In addition, the ML-estimated Young's modulus of Ge1 Pd5 (R32, rhombohedral) is 130 gigapascals.

In addition, the ML-estimated formation enthalpy per atom of P21/c BiO4Ru is -1.2 eV per atom.

In addition, the ML-estimated high-frequency dielectric constant of F14 Pt3 Sr1 is 2.74.

In addition, the ML-estimated lattice constant a of Cs2 F6 Ga1 Na1 (P-3m1, trigonal) is 8.5 ångströms.

In addition, the ML-estimated band gap of Sr0.4Ba0.6CdGeS4 is 3.07 electron volts.

In addition, the ML-estimated band gap of Yb1.99Sc0.01S3 is 2.28 electron volts.

In addition, the ML-estimated formation enthalpy per atom of In1.17Ni0.83 is -0.20 eV per atom.

In addition, the ML-estimated elastic stiffness constant C44 of Be0.1136Al0.9088Zn0.0284Cu2.9492 is 86 GPa.

In addition, the ML-estimated Debye temperature Θ_D of Fe2 O7 Os2 (Fd-3m, cubic) is 490 kelvins.

In addition, the ML-estimated C_33 of Co2 O3 is 393 gigapascals.

In addition, the ML-estimated lattice constant a of Y0.18Nb3Al0.82 (P6_3/mmc, hexagonal) is 5.86 ångströms.

In addition, the ML-estimated melting point of Ga2 Ge1 S6 Sr1 is 1200 K.

In addition, the ML-estimated band gap of SrHgS2 is 2.46 electron volts.

In addition, the ML-estimated band gap of Ce6 Li1 Sc1 Te11 is 1.51 electron volts.

In addition, the ML-estimated high-frequency dielectric constant of C0.8N0.2 is 6.2.

In addition, the ML-estimated band gap of Ru0.95Pd0.05Se2 is 1.08 electron volts.